Source of all values: a machine-learned model estimating the named method's output, not calculations or measurements. Some random noise has been added.

In this work, the complex binding energy (sum of the two neutral formation energies minus that of the neutral pair) for Ta at an interstitial site as a nearest neighbour of one Ge atom in place of a host Sc atom in bixbyite Sc2O3 at the ML-estimated HSE06 level is 2.35 eV.
According to ML-estimated r2SCAN+rVV10, the relaxed work of separation for Re(0001) on VB(111) (CrB structure) with S at 10.5 atoms per nm² trapped beneath the film (remark: this method has passed no lab check, and failed one on pairs that react) equals 1.7 J/m².
The ML-estimated r2SCAN prediction for the interface segregation energy of Be occupying one Si site at the junction of Pt2Si and Si(111) (remark: an idealized interface) is -0.8 eV.
Note on the first-neighbour pair formed by N at an interstitial site and an extra C atom between lattice sites in Si: binding energy (separated minus paired, all defects neutral) with ML-estimated HSE06 is about 2.29 eV.
Q: What is the ML-estimated HSE06 neutral-state binding energy for the first-neighbour pair formed by substitutional P and an interstitial vanadium atom in Si? A: 0.7 eV.
For a system consisting of one Fe atom in an interstitial position next to one Cr atom in an interstitial position in Ge, the ML-estimated HSE06 defect binding energy (pair and separate parts all uncharged, positive means bound) is about 1.99 eV.
Turning to an interstitial N atom bound to the dopant-decorated vacancy PV in Ge (Fd-3m) (remark: all defects neutral), the ML-estimated HSE06 interstitial-to-cluster binding energy amounts to about 3.6 eV.
Evaluating the binding energy (separated minus paired, all defects neutral) for a single Ti vacancy next to Ta substituting for Ti in anatase TiO2 with ML-estimated HSE06 gives about 2.96 eV.
Entry for the Nb interstitial in the first coordination shell of Y substituting for Si in SiGe, ordered as zinc blende (the real alloy is random): ML-estimated HSE06 neutral-pair binding energy = 2.3 eV.
We report the ML-estimated r2SCAN+rVV10 relaxed separation energy per unit area for the Cu(111)/ZrO2(101) (tetragonal zirconia structure) interface with an amount of O equivalent to 1/2 ML (remark: this method failed a lab check: a work of adhesion's change between two substrates) as 1.58 J/m2.
The short answer is that the ML-estimated HSE06 incremental binding energy (separate cluster and interstitial minus the combined complex, all neutral) for Si (Fd-3m) containing S at an interstitial site attached to a monovacancy with one Zn substituted in its first shell is 5.21 eV.
For CoAl(110) on Ta-ended TaN(10-11) (tungsten carbide structure) with an amount of Mg equivalent to 0.19 ML trapped beneath the film (remark: this method has passed no lab check, and failed one on pairs that react), the relaxed separation work (lower of the values for leaving the impurity on the film or on the substrate) expected from ML-estimated r2SCAN+rVV10 is 3.01 J/m2.
Note on SiGe, ordered as zinc blende (the real alloy is random) with the Ta_i defect sitting right next to Nb substituting for Ge: defect binding energy (pair and separate parts all uncharged, positive means bound) with ML-estimated HSE06 is 1.8 eV.
When the CoAl(110)/ZrSi(111) (FeB structure) boundary decorated with 6.0 atoms of H per square nanometre (remark: not checked against measurements) is treated with ML-estimated r2SCAN, the work of separation (relaxed, with the impurity staying on whichever surface gives the lower energy) is about 2.10 J/m2.
If you need the pairwise binding energy for the first-neighbour pair formed by N occupying one Si site and Zn substituting for Si in SiGe (F-43m) (remark: all defects neutral), ML-estimated HSE06 gives about 1.4 eV.
